Machine-learning estimates, not calculations

crystal  symmetry  case  functional  migration barrier [eV]
Cu2O  Pn-3m  Re migration by the interstitial mechanism, cuprite, charge +1  estimated DFT (r2SCAN)  1.17
rhombohedral YOF  R-3m  V(Y)-mediated Fe(Y) diffusion, triply negative  surrogate DFT (r2SCAN)  2.77
Y2O3  Ia-3  Cu migration by the interstitial mechanism, bixbyite, charge -1  ML-DFT (r2SCAN)  1.16
wurtzite BeO  P6₃mc  V(Be)-mediated Nb(Be) diffusion, singly positive  ML-estimated hybrid DFT (HSE06)  2.65
rhombohedral LaAlO₃  R-3c  interstitial Ca (Caᵢ) diffusion, doubly positive  ML-estimated DFT (r2SCAN)  1.42
garnet Y₃Al₅O₁₂  Ia-3d  interstitial Bi (Biᵢ) diffusion, net charge +5  ML-predicted DFT (r2SCAN)  2.15
BAs  F-43m  Pt migration by the interstitial mechanism, zinc-blende, charge +2  surrogate DFT (r2SCAN)  1.66
zinc-blende InP  F-43m  interstitial Ar (Arᵢ) diffusion, doubly positive  surrogate DFT (r2SCAN)  1.35
zinc-blende CdTe  F-43m  V(Cd)-mediated Nb(Cd) diffusion, doubly negative  ML-DFT (r2SCAN)  1.45
HfSiO4  I41/amd  Ge migration by the interstitial mechanism, zircon-type, charge +2  ML-estimated hybrid DFT (HSE06)  0.69
zircon-type ZrSiO₄  I4₁/amd  interstitial Ni (Niᵢ) diffusion, singly positive  ML-predicted DFT (r2SCAN)  0.37
orthorhombic Si₂N₂O  Cmc2₁  interstitial W (Wᵢ) diffusion, singly positive  ML-estimated DFT (r2SCAN)  0.92
GaN  P63mc  Mo migration by the interstitial mechanism, wurtzite, charge 0  surrogate DFT (r2SCAN)  1.73
bixbyite In₂O₃  Ia-3  V(O)-mediated Se(O) diffusion, doubly positive  ML-hybrid DFT (HSE06)  2.27
tetragonal ZrO₂  P4₂/nmc  interstitial Sn (Snᵢ) diffusion, doubly positive  ML-DFT (r2SCAN)  1.97
diamond-cubic C  Fd-3m  interstitial Mg (Mgᵢ) diffusion, net charge 0  ML-DFT (r2SCAN)  1.95
θ-Al₂O₃  C2/m  interstitial Ru (Ruᵢ) diffusion, net charge 0  ML-predicted hybrid DFT (HSE06)  0.63
fluorite-type CaF₂  Fm-3m  V(Ca)-mediated Nb(Ca) diffusion, singly positive  ML-DFT (r2SCAN)  2.93
orthorhombic YF₃  Pnma  interstitial Pd (Pdᵢ) diffusion, net charge 0  ML-predicted hybrid DFT (HSE06)  0.77
anatase TiO₂  I4₁/amd  V(O)-mediated As(O) diffusion, singly negative  ML-predicted DFT (r2SCAN)  2.88
4H-SiC  P6₃mc  V(Si)-mediated S(Si) diffusion, singly negative  ML-estimated DFT (r2SCAN)  4.46
WC-type TaN  P-6m2  V(N)-mediated W(N) diffusion  ML-estimated DFT (r2SCAN)  4.85
rutile GeO₂  P4₂/mnm  V(Ge)-mediated Mn(Ge) diffusion, singly negative  ML-estimated hybrid DFT (HSE06)  3.15
Si  Fd-3m  Mn migration by the interstitial mechanism, diamond-cubic, charge +2  ML-estimated DFT (r2SCAN)  0.74
α-quartz SiO₂  P3₂21  interstitial S (Sᵢ) diffusion, doubly positive  ML-hybrid DFT (HSE06)  0.79
tetragonal SnO  P4/nmm  interstitial Co (Coᵢ) diffusion, net charge 0  surrogate hybrid DFT (HSE06)  0.56
hexagonal La₂O₃  P-3m1  interstitial Ga (Gaᵢ) diffusion, singly negative  surrogate hybrid DFT (HSE06)  0.8
zinc-blende ZnSe  F-43m  interstitial Be (Beᵢ) diffusion, doubly positive  ML-DFT (r2SCAN)  0.69
GaSb  F-43m  Li migration by the vacancy mechanism, zinc-blende, on Ga's site, paired with a vacancy of Ga, charge +1  ML-estimated hybrid DFT (HSE06)  1.34
zinc-blende GaP  F-43m  interstitial N (Nᵢ) diffusion, singly negative  ML-hybrid DFT (HSE06)  1.61
wurtzite AlN  P6₃mc  interstitial Te (Teᵢ) diffusion, doubly positive  surrogate DFT (r2SCAN)  1.62
fcc Ni  Fm-3m  V(Ni)-mediated As(Ni) diffusion  ML-estimated DFT (r2SCAN)  1.24